# Approximate values from a learned model for materials that may not exist (not simulated directly)

We ran ML-DFT (r2SCAN) on amorphous SiO2/HfO2 with an oxide layer of 50% Ce and 50% Tl (remark: a learned potential made the glass; this method failed a lab check; the HfO2 is largely crystalline) and found that its threshold shift is -0.683 V.
We ran ML-DFT (r2SCAN) on Ca0.71Si0.22Al0.07O1.255 glass (remark: a learned potential made the glass) and found that its static dielectric constant is 11.3.
We ran ML-DFT (r2SCAN) on the (111) surface of AlNiY2O6 (P21/c) (from the bulk band edges) and found that its ionization energy is 6.25 eV.
When double perovskite WNiCa2O6 is calculated with ML-hybrid DFT (HSE06) (remark: without LO-TO splitting), the highest zone-center phonon is 848 cm⁻¹.
We ran ML-DFT (r2SCAN) on SnGa7Sc7Mg7S30 (Cc) and found that its electron effective mass is 1.14 electron masses.
We ran ML-DFT (r2SCAN) on the In2AsP(001)/VNi2 interface and found that its interface energy is 0.52 J/m².
When Ca3Ge2Si2 (Immm) is calculated with ML-DFT (r2SCAN), the plasma frequency is 3.62 eV.
When the O-terminated diamond(001)/ZrAs interface is calculated with ML-r2SCAN with HSE06 band edges (remark: this method failed a lab check), the electron barrier is 3.20 eV.